Calculated results with some random noise added

| formula | symmetry | system | theory | pairing energy ((Si_Hf–Ti_Hf) (q = -1) from Si_Hf (q = 0) + Ti_Hf (q = -1), > 0 is attractive) [eV] |
|---|---|---|---|---|
| o-HfO₂ | Pca2₁, #29 | Si_Hf–Ti_Hf | approximate DFT-HSE06 | 0.31 |